Approximate values from a learned model for real and hypothetical materials (not calculations)

Formula  Space group  System  Method  γ_surf [J/m2]
Sn₁₀Ir₆O₂₇  R3m  (0001) face  ML-r²SCAN  0.78
Au₂VSb  I4/mcm  (110) face  ML-r²SCAN  0.68
I2DyBr  I-42d  (102) surface  ML-r2SCAN+rVV10  0.21
Sr₈Al₁₀O₅(BO₃)₁₂  P1̄  (001) face  ML-r²SCAN  0.97
YSc₂Ge₆SbS₁₂  P1̄  (101̄) face  ML-r²SCAN  0.27
Zr6O2N  P-31m  (11-22) surface  ML-r²SCAN  1.79
Ta₂GaB  P6₃/mmc  (112̄0) face  ML-r²SCAN  2.66
MnSn₂O₆  Pbcn  (110) face  ML-r2SCAN+U  1.48